Surrogate-model predictions

Q: What does ML-predicted HSE06 give for a nearest-neighbor pair of an extra, interstitial O atom and Sn at an Al site in corundum (Al2O3)?
A: The defect-pair binding energy for Sn_Al(+1) + O_i(-2) → Sn_Al–O_i(-1) is 1.35 eV.

Q: What does ML-HSE06 give for substitutional In on the Cd site next to the Cu_i defect in sphalerite-type CdTe?
A: The charge-conserving binding energy for In_Cd(+1) + Cu_i(+1) + 2 e⁻ → In_Cd–Cu_i(0) is -0.19 eV.